Estimated by a model fitted to DFT

Compound, Functional, Remark, Ideal work of separation (W_sep) [J/m2]
hexagonal Ta₄AlC₃(0001) with an orthorhombic Pd₇Se₄(110) overlayer, ML-r²SCAN+rVV10, -, 3.84
hexagonal molybdenum mononitride (112̄0) with a cubic SrPd₂(111) overlayer, ML-r²SCAN+rVV10, -, 2.68
tetragonal cobalt distannide (101) with an orthorhombic hafnium monosilicide (001) overlayer, ML-r²SCAN+rVV10, -, 1.96
P63/mmc Lu(0001) on F-43m InSb(111)A, ML-r²SCAN+rVV10, this method failed a lab check: work of separation, 2.17
face-centered cubic rhodium(111) with a cubic V₃Sn(110) overlayer, ML-r²SCAN+rVV10, -, 6.15
titanium dioxide (112) (I4₁/amd) with a trigonal BaMg₂As₂(0001) overlayer, ML-r²SCAN+rVV10, -, 0.78
β-BiF₃(101) with a body-centered cubic tantalum(110) overlayer, ML-r²SCAN+rVV10, this method failed a lab check: work of separation, 2.41
monoclinic alumina(100) with a tetragonal titanium aluminide (110) overlayer, ML-r²SCAN+rVV10, this method failed a lab check: work of separation, 0.99
MgCu2-type ScNi₂(111) with a cubic erbium antimonide (100) overlayer, ML-r²SCAN+rVV10, -, 2.37
cubic cadmium telluride (100) with a hexagonal titanium monoselenide (101̄0) overlayer, ML-r²SCAN+rVV10, this method failed a lab check: work of separation, 1.08
cubic aluminum phosphide (110) with an orthorhombic perovskite sodium magnesium fluoride (001) overlayer, ML-r²SCAN+rVV10, -, 1.34
cubic Co₂MnSi(111) with a cubic iron(110) overlayer, ML-r²SCAN+rVV10, -, 4.74
P-3m1 BaMg2Bi2(0001) on P-4m2 InGaAs2(100) [zincblende (110)], ML-r²SCAN+rVV10, -, 0.8
zinc-blende boron nitride (110) with a trigonal germanium dioxide (101̄1) overlayer, ML-r²SCAN+rVV10, -, 1.53
Fm-3m Al(110) on P-3m1 TiTe2(0001), ML-r²SCAN+rVV10, -, 0.69
cubic iridium(100) with a B1 terbium monotelluride (100) overlayer, ML-r²SCAN+rVV10, -, 3.2
orthorhombic calcium zirconate (100) with a cubic LaRu₂(110) overlayer, ML-r²SCAN+rVV10, this method failed a lab check: work of separation, 1.96
cubic CsHgF₃(100) with an ε-GaSe(0001) overlayer, ML-r²SCAN+rVV10, -, 0.41
orthorhombic strontium zirconate (010) with a cubic YPd₃(110) overlayer, ML-r²SCAN+rVV10, this method failed a lab check: work of separation, 1.83
Cmce KO(110) on F-43m BeTe(110), ML-r²SCAN+rVV10, -, 0.34
marcasite-type osmium diantimonide (010) with a monoclinic bismuth oxide (010) overlayer, ML-r²SCAN+rVV10, -, 0.29
B2 TmTl(111) with a hexagonal SrPd₅(112̄1) overlayer, ML-r²SCAN+rVV10, -, 3.17
half-Heusler niobium iron antimonide (110) with a tetragonal copper indium diselenide (101) overlayer, ML-r²SCAN+rVV10, -, 1.62
matlockite-type neodymium oxychloride (001) with a cubic gallium antimonide (100) overlayer, ML-r²SCAN+rVV10, -, 0.21